ML estimates for possibly hypothetical materials

HoAgMo₂O₈ (space group #82) by ML-r2SCAN (remark: without LO-TO splitting) => top zone-centre optical mode 888 cm^-1
RbTa₂O₅ (space group #63) by ML-r2SCAN => estimated electronic band gap 0.00 eV
a-Si₀.₈₈La₀.₁₂OxNy (N/(N+O) = 0.27) by ML-r2SCAN (remark: a learned potential made the glass) => estimated energy gap including band tails 3.44 eV
MgHfZr₄C₆(101̄4) surface (space group #166) by ML-RPBE => energy of hydrogen adsorption with the revised Perdew–Burke–Ernzerhof (RPBE) functional -1.20 eV
CaAc2Se4 (space group Pnma), Ac vacancy, in the growth that favours it most by ML-r2SCAN+rVV10 with HSE06 band edges (remark: further charges may be stable) => ΔHf (EF = E_VBM + Eg/2) 1.88 eV
Sr₁₀Cu₂Si₂As₃P₃Au₆ (space group #99) by ML-r2SCAN => rigidity modulus 32.5 GPa
ZnNiBAsO6 (space group P-1) by ML-r2SCAN => average lattice thermal conductivity κL at 300 K without isotope scattering (Boltzmann transport equation, r2SCAN) 8.5 W m⁻¹ K⁻¹
MnInGaS₄ (space group #216), at 300 kelvin by ML-r2SCAN => isotopically pure lattice thermal conductivity 8.4 W m⁻¹ K⁻¹
bismuth(0001) deposited on corundum-type indium oxide (0001) by ML-r2SCAN+rVV10 with HSE06 band edges => ΦBn -0.01 eV
a-SiO₂/a-HfO₂ interface with P–Ac oxide interlayer (cation ratio 75:25) by ML-r2SCAN (remark: a learned potential made the glass; this method failed a lab check; the HfO2 is largely crystalline) => ΔVth -0.536 V
CuAuAl₂S₄ (space group #38) by ML-r2SCAN => electronic dielectric permittivity εel (r2SCAN meta-GGA) 6.23
film of sodium pentasulfide (110) on CuErSe₂(110) (I4̄2d) by ML-r2SCAN+rVV10 (remark: this method failed a lab check) => work of interfacial separation 0.51 J/m2
CoInF₅(110) surface (space group #15) by ML-r2SCAN => ionisation energy 6.50 eV
PtSe₂ (space group #227), temperature: 300 by ML-r2SCAN => average lattice thermal conductivity κL at 300 K without isotope scattering (Boltzmann transport equation, r2SCAN) 22.8 W m⁻¹ K⁻¹
Ba₂LaAl₁₇Si₄ (space group #119) by ML-r2SCAN => estimated electronic band gap 0.00 eV
CsSrPuCl6 (space group P-31c) by ML-HSE06 => estimated electronic band gap 3.84 eV